Estimates for ideal, clean interfaces

Formula & Theory & Remark & W_sep [J/m^2] \\
\hline
Cu3Au(111) deposited on BiOCl(001) & ML-predicted r2SCAN+rVV10 & this method failed a lab check: a work of adhesion's change between two substrates & 0.51 \\
Fm-3m Ni(111) on Cmc21 Y3GaO6(110) & ML-predicted r2SCAN+rVV10 & this method failed a lab check: work of separation & 1.13 \\
BaBr2(100) [Pnma] with a Cu(111) [Fm-3m] overlayer & ML-predicted r2SCAN+rVV10 & this method failed a lab check: work of separation & 0.5 \\
Sc3InN(111) [Pm-3m] with a LaMg3(111) [Fm-3m] overlayer & ML-predicted r2SCAN+rVV10 & - & 2.11 \\